Machine-learning estimates, not calculations

## ZrSiO4 (space group I41/amd), nearest-neighbor pair of a N atom at an interstitial site and a Hf atom occupying a Zr site
estimated HSE06 results
remark: shallow levels aren't counted
E_C − ε(+3/+2): 5.56 eV

## monoclinic HfO2, one Mg atom in place of a host Hf atom immediately neighbouring substitutional Lu on the Hf site
estimated HSE06 results
remark: shallow levels aren't counted
CBM-referenced depth of ε(+1/0): 5.18 eV

## wurtzite ZnO, complex of P occupying one Zn site and an extra Cu atom between lattice sites at nearest-neighbour separation
ML-HSE06 results
remark: shallow levels aren't counted
+4/+2 thermodynamic level below the CBM: 1.33 eV

## 2H-MoS2 (space group P63/mmc), Ta on the Mo sublattice adjacent to As at a site normally held by S
ML-predicted HSE06 results
remark: shallow levels aren't counted
CBM-referenced depth of ε(0/-1): 1.08 eV

## MgO (space group Fm-3m), Ga_Mg-Cu_i pair
ML-estimated HSE06 results
remark: shallow levels aren't counted
depth of the +2/0 level below the CBM: 1.61 eV

## A-type La2O3, Lu at a La site paired with N in place of one O atom
ML-HSE06 results
remark: shallow levels aren't counted
depth of the +3/+2 level below the CBM: 3.58 eV

## argutite (GeO2), Ca_Ge-Fe_i pair
surrogate HSE06 results
remark: shallow levels aren't counted
0/-1 transition level relative to the CBM (downward): 0.77 eV

## Hf0.5Zr0.5O2 in hafnia's polar orthorhombic form, with Hf and Zr in alternate (001) planes, complex of Fe at a Zr site and a Sr atom occupying a Zr site
estimated HSE06 results
remark: shallow levels aren't counted
E_C − ε(-4/-5): 0.06 eV

## hafnon, HfSiO4, scandium substituting for hafnium paired with yttrium replacing a silicon atom
ML-predicted HSE06 results
remark: shallow levels aren't counted
+1/0 transition level relative to the CBM (downward): 6.64 eV

## wurtzite AlN, Mg_Al-N_i pair
ML-predicted HSE06 results
remark: shallow levels aren't counted
ε(+2/+1) measured down from the conduction band edge: 4.76 eV

## β-Ga2O3 (space group C2/m), Mo on Ga's site next to interstitial vanadium (V, which isn't a vacancy)
ML-HSE06 results
remark: shallow levels aren't counted
(+3/+2) CTL below the CBM: 2.03 eV

## monoclinic ZrO2 (space group P21/c), Ni_Zr substitutional defect in the first coordination shell of an empty Zr lattice site
ML-predicted HSE06 results
remark: shallow levels aren't counted
CBM-referenced depth of ε(-1/-2): 3.44 eV

## silicon, interstitial F next to interstitial Mn
ML-predicted HSE06 results
remark: shallow levels aren't counted
energy of the +2/+1 transition below the conduction band bottom: 1.05 eV

## sinoite (Si2N2O), nearest-neighbor pair of a Ga_O substitution and F on the O site
ML-predicted HSE06 results
remark: shallow levels aren't counted
energy of the -3/-4 transition below the conduction band bottom: 0.38 eV

## rhombohedral LaAlO3 (space group R-3c), Na in place of one La atom next to a V_O vacancy
ML-estimated HSE06 results
remark: shallow levels aren't counted
distance of the 0/-1 level below the conduction band: 1.38 eV

## zinc-blende ZnTe, Y_Zn-Cl_i pair
ML-HSE06 results
remark: shallow levels aren't counted
+2/0 level below the conduction band minimum: 2.03 eV